Predictions of a model fitted to DFT (not calculations):

Si0.0625Ge0.9375/Si0.9375Sn0.0625 on Ge(110) / ML-HSE06 with spin–orbit coupling (remark: this method failed a lab check) / Ec(Si₀.₉₃₇₅Sn₀.₀₆₂₅) - Ec(Si₀.₀₆₂₅Ge₀.₉₃₇₅): -0.37 eV
Rh₂HfGe in I4/mmm, no. 139 / ML-r2SCAN / estimated energy gap: 0.00 eV
Sc4GeS3 in R-3m, (01-15) surface / ML-r²SCAN+rVV10 / surface energy σ: 1.05 J/m^2
Cd2ZnTe3 in Imm2, (132) surface, from the bulk band edges / ML-HSE06 / E_vac − E_VBM: 5.67 eV